These calculated values have been blurred a little, so none is exact

approximate HSE06 run on w-AlN, nearest-neighbor pair of yttrium on the aluminum site and beryllium in place of one aluminum atom finished: 0/-1 ionization level above the VBM = 1.23 eV
approximate HSE06 run on 3C-SiC (space group F-43m), missing silicon atom (remark: v_Si can rearrange into a lower defect) finished: ε(0/-1) referenced to the valence band edge = 1.2 eV
approximate HSE06 run on baddeleyite-type HfO2, nearest-neighbour pair of the Mg_Hf substitutional defect and the Nb-on-Hf substitution finished: ε(-1/-2) − E_V = 4.1 eV
approximate HSE06 run on silicon, Ga replacing a Si atom paired with Pt on the Si site finished: 0/-1 thermodynamic level (from VBM) = 0.34 eV